Rough figures, taken from calculations and perturbed at random

According to approximate HSE06 hybrid DFT, the V_O–W_Hf center in monoclinic HfO2 (No. 14) has an association energy for neutral pair from neutral constituents (positive if bound) of 0.61 eV.

At the approximate HSE06 hybrid DFT level, the V_C–V_C center in C (No. 227) shows a (0/1-) acceptor level above the valence band of 2.11 eV.

According to approximate HSE06 hybrid DFT, Hf on Al's site next to N on O's site in α-Al2O3 (R-3c) has an association energy for (Hf_Al-N_O)^× from Hf_Al^• + N_O′ (positive if bound) of 0.76 eV.

At the approximate HSE06 hybrid DFT level, He interstitial migration in diamond-cubic Ge (No. 227) (q=0) shows an Em (3D) of 0.49 eV.

At the approximate HSE06 hybrid DFT level, the N_O–Ga_Ge center in rutile GeO2 shows an association energy for (Ga_Ge-N_O)′′ from Ga_Ge′ + N_O′ (positive if bound) of -0.96 eV.

At the approximate r2SCAN meta-GGA level, Zr migration by the vacancy mechanism in TiO2 (I41/amd) (anatase, on Ti's site, paired with a vacancy of Ti, charge -4) (remark: The r2SCAN search in 96 sites also met a path whose top is at only about 2.0 eV) shows an Em (3D) of 2.78 eV.

According to approximate HSE06 hybrid DFT, Zn on In's site next to a vacancy of P in zinc-blende InP (F-43m) has an association energy for (Zn_In-V_P)^× from Zn_In′ + V_P^• (positive if bound) of 0.78 eV.

According to approximate HSE06 hybrid DFT, the Be_Si–Be_Si center in 4H-SiC (No. 186) (remark: Be_Si–Be_Si(0) may not be converged; Be_Si–Be_Si can rearrange into a lower defect) has an association energy for neutral pair from neutral constituents (positive if bound) of 0.59 eV.